Estimated by a model fitted to DFT

Immm Sr2PdO3(101) on P-3m1 La2O3(0001) / ML-estimated r2SCAN+rVV10 / interfacial work of separation: 1.08 J/m^2
Pm-3m ScPt(110) on F-43m HoNiSb(110) / ML-estimated r2SCAN+rVV10 (remark: this method failed a lab check: work of separation) / interfacial work of separation: 2.44 J/m^2
film of rhombohedral KErS2 (0001) on rhombohedral CsICl2 (10-11) / ML-estimated r2SCAN+rVV10 / interfacial work of separation: 0.48 J/m^2
film of cubic ScNi2 (111) on cubic TaRuSb (110) / ML-estimated r2SCAN+rVV10 (remark: this method failed a lab check: work of separation) / interfacial work of separation: 3.59 J/m^2
film of hexagonal Sc5Si3 (0001) on trigonal Nd2O2S (0001) / ML-estimated r2SCAN+rVV10 (remark: this method failed a lab check: work of separation) / interfacial work of separation: 1.57 J/m^2
film of orthorhombic Y3TaO7 (010) on orthorhombic Ag2O3 (010) / ML-estimated r2SCAN+rVV10 / interfacial work of separation: 1.54 J/m^2
film of orthorhombic ZrGe2 (001) on cubic MnSe (100) / ML-estimated r2SCAN+rVV10 (remark: this method failed a lab check: work of separation) / interfacial work of separation: 1.15 J/m^2
film of trigonal Ti3O (0001) on cubic Ag (111) / ML-estimated r2SCAN+rVV10 / interfacial work of separation: 3.55 J/m^2
P-62m Pt2Ge(10-11) on Im-3m Nb(100) / ML-estimated r2SCAN+rVV10 / interfacial work of separation: 4.97 J/m^2
Fddd Sc2Te3(001) on Pnma LaScO3(001) / ML-estimated r2SCAN+rVV10 / interfacial work of separation: 1.49 J/m^2
Fm-3m HfC(100) on Fd-3m ZnAl2S4(100) / ML-estimated r2SCAN+rVV10 (remark: this method failed a lab check: work of separation) / interfacial work of separation: 0.76 J/m^2
film of tetragonal BaHI (001) on rhombohedral AlF3 (10-14) / ML-estimated r2SCAN+rVV10 / interfacial work of separation: 0.42 J/m^2
film of monoclinic Al2Ge2O7 (11-1) on rhombohedral B (01-12) / ML-estimated r2SCAN+rVV10 / interfacial work of separation: 2.43 J/m^2
film of cubic MgCu2 (110) on orthorhombic Sb2Se3 (100) / ML-estimated r2SCAN+rVV10 (remark: this method failed a lab check: work of separation) / interfacial work of separation: 1.35 J/m^2
film of hexagonal YSi2 (10-11) on hexagonal PtSb (10-11) / ML-estimated r2SCAN+rVV10 / interfacial work of separation: 2.35 J/m^2
R-3m PtCoO2(0001) on Pnma Ba3GeO(010) / ML-estimated r2SCAN+rVV10 (remark: this method failed a lab check: work of separation) / interfacial work of separation: 2.37 J/m^2
CuAu(101) on PtSi(011) (MnP structure) / ML-estimated r2SCAN+rVV10 (remark: this method has passed no lab check, and failed one on pairs that react) / interfacial work of separation: 2.35 J/m^2
P-6m2 TaN(10-10) on Fm-3m SnF3(100) / ML-estimated r2SCAN+rVV10 (remark: this method failed a lab check: work of separation) / interfacial work of separation: 0.82 J/m^2
P63/mmc Ti(10-11) on Pnnm Ti2Se(010) / ML-estimated r2SCAN+rVV10 / interfacial work of separation: 3.66 J/m^2
film of cubic Rh (100) on trigonal HfS2 (0001) / ML-estimated r2SCAN+rVV10 (remark: this method failed a lab check: work of separation) / interfacial work of separation: 1.64 J/m^2
K (110)/LaInO3 (010) (orthorhombic perovskite type) / ML-estimated r2SCAN+rVV10 (remark: this method failed a lab check: a work of adhesion's change between two substrates) / interfacial work of separation: 2.21 J/m^2
film of cubic Cs (110) on TiO2 (110) (P42/mnm) / ML-estimated r2SCAN+rVV10 (remark: this method failed a lab check: work of separation) / interfacial work of separation: 1.05 J/m^2
film of hexagonal Ti2AlN (0001) on monoclinic HfSe3 (001) / ML-estimated r2SCAN+rVV10 (remark: this method failed a lab check: work of separation) / interfacial work of separation: 3.12 J/m^2
film of cubic K2Pt (110) on tetragonal OsAl2 (101) / ML-estimated r2SCAN+rVV10 / interfacial work of separation: 1.79 J/m^2
Cmcm SrSn(111) on P63/mmc InGaO3(10-10) / ML-estimated r2SCAN+rVV10 (remark: this method failed a lab check: work of separation) / interfacial work of separation: 1.31 J/m^2
film of cubic LaMg3 (111) on orthorhombic W2C (010) / ML-estimated r2SCAN+rVV10 / interfacial work of separation: 3.84 J/m^2
film of hexagonal AuSn (10-11) on tetragonal Sr2Nb5O9 (001) / ML-estimated r2SCAN+rVV10 / interfacial work of separation: 1.25 J/m^2
film of cubic Ta (111) on orthorhombic SrNbO3 (010) / ML-estimated r2SCAN+rVV10 / interfacial work of separation: 3.37 J/m^2
film of monoclinic SrBi2O4 (100) on cubic PbSe (110) / ML-estimated r2SCAN+rVV10 / interfacial work of separation: 0.38 J/m^2
film of cubic SmRh (111) on hexagonal Co (0001) / ML-estimated r2SCAN+rVV10 / interfacial work of separation: 3.29 J/m^2
film of rhombohedral Ba2PCl (10-14) on cubic TbNiSb (110) / ML-estimated r2SCAN+rVV10 / interfacial work of separation: 1.05 J/m^2
V (110)/OsB2 (210) (ruthenium diboride type) / ML-estimated r2SCAN+rVV10 (remark: this method has passed no lab check, and failed one on pairs that react) / interfacial work of separation: 5.22 J/m^2